Neural-network predictions for materials that may not exist (not calculations).

Calculations on cubic Ba2CaSeO6 [Fm-3m] with ML-DFT-HSE06 yield an electronic permittivity of 3.67.
With ML-r²SCAN+rVV10, we obtain for monoclinic CsBiS2 [P21/c] (remark: without LO-TO splitting) a top optical phonon of 319 cm⁻¹.
With ML-DFT-HSE06, we obtain for hexagonal CsVBr3 [P63/mmc] an electronic permittivity of 3.27.
Calculations on CdSn7(SCP)8F8 [Cm] with ML-HSE06+D3 yield an energy of formation of -0.64 eV per atom.
With ML-DFT-r2SCAN, we obtain for a neutral O-site vacancy (V_{O}) in monoclinic Li2Mg5Ge6Mo3O23 [Cm] (O-rich limit) a defect formation energy of 4.26 eV.
Calculations on glassy 77ZrO2-14HfO2-9GeO2 (mol%) with ML-DFT-r2SCAN (remark: a learned potential made the glass) yield a static dielectric constant of 21.7.
With ML-DFT-r2SCAN, we obtain for tetragonal Zr7ScFe16Cu8 [I4/mmm] a plasma frequency of 2.78 eV.
With ML-DFT-r2SCAN, we obtain for tetragonal TiNi3Zn2 [P4/mmm] a bulk modulus of 169 GPa.
With ML-r²SCAN, without spin-orbit coupling, over all directions, we obtain for Cs5HfMg3SbSe10 [P21/c] a mean electron mass of 1.73 electron masses.
Calculations on hexagonal Nb2O3 [P6322] with ML-r²SCANh yield an electronic permittivity of 12.7.
With an ML model of a dielectric-dependent hybrid+SOC, we obtain for Ba0.5Sr0.5TiO3/YScO3 on LaAlO3(001) (remark: this method failed a lab check) a hole barrier from the first layer into the second of 0.27 eV.
Calculations on the Pb(111)–LaInO3(001) interface with ML-r²SCAN+rVV10 (remark: this method failed a lab check) yield a work of separation of 0.69 J/m².
With ML-r²SCAN+rVV10, we obtain for amorphous Sb17Hf72Se11 (remark: a learned potential made the glass) a formation energy of -0.45 eV/atom.
Calculations on V2RuC [Ibam] with ML-DFT-r2SCAN yield a bulk modulus of 273 GPa.
Calculations on an Ag(100) contact to WSSe monolayer (Se side down) with ML-r²SCAN+rVV10 with HSE06 band edges (remark: this method failed a lab check) yield an electron barrier of 0.76 eV.
Calculations on Ag on Ga's site in GaN [P63mc] (in the growth that favours it most) with ML-r²SCAN with HSE06 band edges (remark: further charges may be stable) yield a formation energy with Fermi level in mid gap of 5.67 eV.